Surrogate-model predictions

| Compound | Symmetry | System | Theory | Result |
|---|---|---|---|---|
| 4H-SiC | - | N at an interstitial site next to B replacing Si (Nᵢ–B(Si)) | ML-HSE06 | binding energy (positive if they attract) (between neutral defects) 2.94 eV |
| rutile SnO₂ | P4₂/mnm | Cl at an interstitial site next to Br replacing O (Clᵢ–Br(O)) | surrogate HSE06 | binding energy (positive if they attract) (Br_O(+1) + Cl_i(+1) → Br_O–Cl_i(+2)) -0.26 eV |